Estimates, from a fitted model

For each compound: ML-estimated formation enthalpy [eV per atom]; ML-estimated bulk modulus [GPa]; ML-estimated highest Raman-active frequency [THz]; ML-estimated average atomic volume [Å³ per atom]; ML-estimated total thermal conductivity [W m⁻¹ K⁻¹]
Sn3W5 = 0.17 193 7.65 17.84 11.4
Rb2SnI5.45Br0.55 = -1.05 11.2 5.40 42.4 0.374
V2Ge5 = -0.15 125 8.89 15.37 6.1
Li14.778Zr1.642Si4 = -0.30 34.6 13.9 16.05 2.84
Y10PdSn3 = -0.67 58 5.68 28.1 1.29
Tb5Sb3 = -1.14 69 5.26 27.5 5.3
CuGaSc = -0.55 99 7.94 16.42 29.4
Rh0.6In0.4Br1.96 = -0.72 18.7 8.03 27.7 1.44
Pt0.9Zr0.1 = -0.43 258 5.77 15.48 37.5
SiTeO = -1.46 17.5 30.5 24.9 4.42
orthorhombic LaHf2F11 (Ibam, No. 72) = -4.13 66 18.9 15.05 2.35
Gd2Ru = -0.29 59 5.12 25.1 9.0
Eu3Al2(SiO4)3 = -3.42 145 28.0 11.48 4.46
Ho2Pt2Sn = -1.15 116 5.56 21.3 21.1
CuAg2SnS4 = -0.33 57 10.4 22.1 0.84
P2F6 = -2.43 5.1 27.2 17.53 1.72
Nb0.79Rh0.21 = -0.22 206 7.96 16.98 23.6
Fe2Ni0.1Be0.9O4 = -2.03 193 24.8 9.71 8.4
TePt3O6 = -0.68 178 21.7 12.57 7.0
B3P = -0.35 155 29.8 10.00 55
CaGeBr6 = -1.29 14.6 7.86 32.0 0.76
Cs3MoN3 = -0.47 26.7 29.0 25.8 1.32
Sc5Nb2 = -0.05 72 6.98 22.5 9.3
CdHBrO = -1.17 40.1 57.1 16.22 1.69
NaNb13 = 0.03 162 7.66 18.36 22.3
MgIr = -0.31 156 9.22 15.03 102
CuS4Au = -0.12 48.1 13.3 19.12 2.82
TlFeI4 = -0.46 13.4 5.98 38.5 0.54
Li3HfGaF10 = -3.43 72 18.2 10.66 2.35
MgPdO3 = -1.55 169 19.2 10.26 10.4
Ta0.51Fe0.49 = -0.14 245 8.69 14.33 12.8
IrPd3 = 0.08 225 6.47 14.46 71